Calculated results with some random noise added

approximate HSE06 predicts that substitutional F on the C site complexed with substitutional Mg on the Si site in 4H-silicon carbide [No. 186] has a complex binding energy for neutral pair from neutral constituents (positive if bound) of 5.93 eV.
approximate HSE06 gives substitutional C on the Si site complexed with H in an interstitial position in low quartz (silica) a complex binding energy for (C_Si-Hᵢ)⁺¹ formed from C_Si⁰ + Hᵢ⁺¹ (positive if bound) of 1.27 eV.
approximate HSE06 gives C on N's site next to Ge on Ga's site in wurtzite GaN [P63mc] a donor ionization energy (+1/0) of 3.68 eV.
approximate r²SCAN predicts that Naᵢ diffusion in tetragonal tin monoxide (charge state +1) has a migration barrier in the (0 0 1) plane of 0.24 eV.
approximate HSE06 gives substitutional Al on the Y site complexed with substitutional Ge on the Y site in cubic yttria (remark: the host may rearrange around Al_Y–Ge_Y(+3)) a complex binding energy for Fermi level at the host's own trapped hole's level (positive if bound) of 0.45 eV.
approximate HSE06 predicts that substitutional Sn on the Ga site complexed with substitutional Sn on the Ga site in monoclinic InGaZnO₄ (IGZO) [No. 10] (chemically ordered alloy) has a complex binding energy for EF = Ev + Eg/2 (positive if bound) of -0.64 eV.
approximate r²SCAN gives Sn migration by the interstitial mechanism in ZnS [F-43m] (zinc-blende, charge +2) (remark: In r2SCAN a form with the displaced host atom further from the guest, or the host further rearranged, lies up to 0.2 eV below the lowest compact form) a ΔEm for 3D migration of 0.51 eV.
approximate HSE06 predicts that a Ga-on-Sb antisite complexed with substitutional Te on the Sb site in zinc blende gallium antimonide (remark: Ga_Sb(0) may not be converged) has a complex binding energy for p-type limit, EF = Ev (positive if bound) of 0.37 eV.
approximate HSE06 predicts that Liᵢ diffusion in diamond-cubic germanium (charge state +1) has a ΔEm for 3D migration of 0.47 eV.
approximate HSE06 gives Mg on Hf's site next to interstitial Cu in monoclinic HfO2 [P21/c] a complex binding energy for (Mg_Hf-Cuᵢ)⁺² formed from Mg_Hf⁰ + Cuᵢ⁺² (positive if bound) of 0.42 eV.
approximate HSE06 predicts that substitutional Ca on the Zr site complexed with substitutional Ga on the Zr site in m-zirconium dioxide has a complex binding energy for EF = Ev + Eg/2 (positive if bound) of -0.26 eV.
approximate HSE06 predicts that substitutional Ge on the Ga site complexed with substitutional Zn on the Ga site in β-gallium(III) oxide [No. 12] has a complex binding energy for (Ge_Ga-Zn_Ga)⁺¹ formed from Ge_Ga⁺¹ + Zn_Ga⁰ (positive if bound) of 0.23 eV.
approximate HSE06 predicts that the S–vacancy pair moving on the N sublattice in hexagonal boron nitride (charge state +2) (remark: The guest and the vacancy have formal charges of one sign, so they may repel, and be kept together only by the definition; At the highest saddle the closed shell isn't the lowest electronic state) has a ΔEm for 3D migration of 5.83 eV.
approximate r²SCAN predicts that Feᵢ diffusion in θ-aluminum oxide (charge state +3, unpaired electrons: 5) has a migration barrier Em in the [0 1 0] direction of 0.83 eV.
approximate HSE06 predicts that N on P's site next to S on P's site in zinc-blende GaP [F-43m] has a complex binding energy for neutral pair from neutral constituents (positive if bound) of 0.64 eV.
approximate HSE06 predicts that substitutional Ag on the Zn site complexed with an O-site vacancy in wurtzite zinc oxide has a complex binding energy for neutral pair from neutral constituents (positive if bound) of 1.96 eV.